Estimates for ideal, clean interfaces

Im-3m W(110) on Pm-3m LaPd3(100) by ML-predicted r2SCAN+rVV10 => interfacial work of separation 4.34 J m-2
Sb2TeSe2(0001) with a SrPd5(0001) overlayer by ML-predicted r2SCAN+rVV10 (remark: this method failed a lab check: work of separation) => interfacial work of separation 1.53 J m-2